Machine-learning estimates, not calculations

## Fm-3m HfN(100) on I-42d AgGaS2(110)
ML-predicted r2SCAN+rVV10 results
remark: this method failed a lab check: work of separation
W_sep: 1.66 J m⁻²

## La(001) on LaScO3(001) (orthorhombic perovskite structure)
ML-predicted r2SCAN+rVV10 results
remark: this method failed a lab check: a work of adhesion's change between two substrates
W_sep: 1.4 J m⁻²

## monoclinic Pd5B2(100)/D0a Cu3Al(001) interface
ML-predicted r2SCAN+rVV10 results
W_sep: 3.23 J m⁻²

## R-3m HgIn(10-14) on R-3m Sb2Te2Se(0001)
ML-predicted r2SCAN+rVV10 results
remark: this method failed a lab check: work of separation
W_sep: 0.49 J m⁻²

## tetragonal CoGa3(001)/matlockite-type NdOCl(001) interface
ML-predicted r2SCAN+rVV10 results
remark: this method failed a lab check: work of separation
W_sep: 0.45 J m⁻²

## L12-ordered CuAu3(100)/α-Th(100) interface
ML-predicted r2SCAN+rVV10 results
W_sep: 3.31 J m⁻²

## P-3m1 MgI2(0001) on Fm-3m NaBr(100)
ML-predicted r2SCAN+rVV10 results
W_sep: 0.15 J m⁻²

## orthorhombic RuB2(110)/cubic YZn(100) interface
ML-predicted r2SCAN+rVV10 results
W_sep: 3.53 J m⁻²

## P6/mmm ThNi2(10-10) on P63/mcm Zr5Si3(10-10)
ML-predicted r2SCAN+rVV10 results
W_sep: 4.37 J m⁻²

## Fm-3m Au(111) on Fm-3m SrF2(110)
ML-predicted r2SCAN+rVV10 results
remark: this method failed a lab check: work of separation
W_sep: 0.46 J m⁻²

## hexagonal NiAs(10-10)/sillenite-type Bi12GeO20(110) interface
ML-predicted r2SCAN+rVV10 results
remark: this method failed a lab check: work of separation
W_sep: 0.62 J m⁻²

## Fm-3m KH(100) on I-4 ZnAl2Se4(001)
ML-predicted r2SCAN+rVV10 results
W_sep: 0.81 J m⁻²

## Fm-3m ScN(100) on F-43m GaAs(110)
ML-predicted r2SCAN+rVV10 results
W_sep: 0.45 J m⁻²

## monoclinic Pd5B2(100)/orthorhombic SnS(100) interface
ML-predicted r2SCAN+rVV10 results
remark: this method failed a lab check: work of separation
W_sep: 1.57 J m⁻²

## fluorite-type PtIn2(110)/tetragonal BaSrTi2O6(100) [perovskite (110)] interface
ML-predicted r2SCAN+rVV10 results
remark: this method failed a lab check: work of separation
W_sep: 0.89 J m⁻²

## Fm-3m Co(111) on P41212 SiO2(101)
ML-predicted r2SCAN+rVV10 results
remark: this method failed a lab check: work of separation
W_sep: 2.19 J m⁻²

## interface between Sr(111) and C-terminated antiperovskite-type Ti3AlC(111)
ML-predicted r2SCAN+rVV10 results
remark: this method has passed no lab check, and failed one on pairs that react
W_sep: 2.16 J m⁻²

## hexagonal NbN(10-11)/face-centered cubic Rh(100) interface
ML-predicted r2SCAN+rVV10 results
W_sep: 4.73 J m⁻²

## monoclinic ZrTe3(001)/monoclinic HfO2(111) interface
ML-predicted r2SCAN+rVV10 results
remark: this method failed a lab check: work of separation
W_sep: 0.44 J m⁻²

## cubic YPt3(100)/tetragonal Ba4Sb2O(001) interface
ML-predicted r2SCAN+rVV10 results
remark: this method failed a lab check: work of separation
W_sep: 1.81 J m⁻²

## interface between Ir(001) and thortveitite-type Sc2Si2O7(110)
ML-predicted r2SCAN+rVV10 results
remark: this method failed a lab check: a work of adhesion's change between two substrates
W_sep: 1.18 J m⁻²

## cubic TmAu(100)/cubic FeRh(110) interface
ML-predicted r2SCAN+rVV10 results
W_sep: 3.17 J m⁻²

## orthorhombic ScAlN2(010) [wurtzite (10-10)]/trigonal MgBr2(0001) interface
ML-predicted r2SCAN+rVV10 results
W_sep: 0.46 J m⁻²

## Pm-3m LuPd(110) on Fm-3m Rh2P(110)
ML-predicted r2SCAN+rVV10 results
W_sep: 3.36 J m⁻²